However they are worded, all statements below give machine-learned estimates of the named method's results, not calculations or measurements. Some random noise has been added.

If surrogate r2SCAN is used for one Ru atom in an interstitial position at the LaGa2 (relaxed from COD 8101139)/Si(001) interface (remark: an idealized interface), the resulting interfacial segregation energy is -2.05 eV.
The defect-defect binding energy obtained with surrogate HSE06 for interstitial B with Cr at an interstitial site as its nearest neighbour in SiO2 (P3221) (remark: all defects neutral) is about 2.81 eV.
Surrogate r2SCAN predicts the film-substrate work of separation (including relaxation, with the impurity remaining on the surface where it is more stable) for Au(111)/polar orthorhombic hafnia-type ZrO2(110) with Cl at 11.4 atoms per nm² between film and substrate (remark: not checked against measurements) to be about 0.5 J/m².
For a substitutional S atom in the interfacial region of amorphous Dy2O3/SiGe(001) (remark: an idealized interface; a learned potential made the glass), surrogate r2SCAN gives the segregation energy (negative when the best interface site is more stable than a site inside the semiconductor) as about -1.1 eV.
Surrogate HSE06 binding energy (energy released when two neutral defects form a neutral pair) for the Se-on-P substitution and one Cl atom in place of a host P atom in adjacent positions in the InP lattice: 0.2 eV.
